Machine-learning estimates, not calculations

Task: estimate the ML-predicted r²SCAN+rVV10 result for Pm-3m LiTl(111) on Fm-3m Rh(111).
Answer: ideal work of separation 2.66 J m-2

Q: What does ML-predicted r²SCAN+rVV10 give for ZnAl$_{2}$Se$_{4}$(001) on top of Pr$_{2}$O$_{2}$Se(01$\bar{1}$1)?
A: The ideal work of separation is 0.97 J m-2.

Task: estimate the ML-predicted r²SCAN+rVV10 result for AlInAs$_{2}$(100) [zincblende (110)] on top of InGaP$_{2}$(100) [zincblende (110)].
Answer: ideal work of separation 1.95 J m-2

Q: What does ML-predicted r²SCAN+rVV10 give for Rh(111)/KCl(001) (remark: this method failed a lab check: a work of adhesion's change between two substrates)?
A: The ideal work of separation is 0.54 J m-2.

Task: estimate the ML-predicted r²SCAN+rVV10 result for Cu$_{3}$Sn(100) on top of Ni(100).
Answer: ideal work of separation 3.78 J m-2

Q: What does ML-predicted r²SCAN+rVV10 give for PrMg$_{2}$(100) on top of ZnGa$_{2}$Te$_{4}$(100) (remark: this method failed a lab check: work of separation)?
A: The ideal work of separation is 1.86 J m-2.

Task: estimate the ML-predicted r²SCAN+rVV10 result for Ru$_{5}$Si$_{3}$(010) on top of Pt$_{3}$Si(11$\bar{1}$).
Answer: ideal work of separation 3.94 J m-2

Q: What does ML-predicted r²SCAN+rVV10 give for AlGaAs$_{2}$(100) [zincblende (110)] on top of MgO(100)?
A: The ideal work of separation is 0.49 J m-2.